Estimates, from a fitted model

ML-estimated highest zone-centre phonon frequency [cm-1]
Ca16Ta5N19 810
Tl1.93Cd0.07Mn2O7 690
NaCuO4 920
NaAsCSe 1400
Sc1.8In0.2O3 700
Li3As0.94V0.06O4 910
C2CsSi 1500
Ta5Tl3Sn2O18 900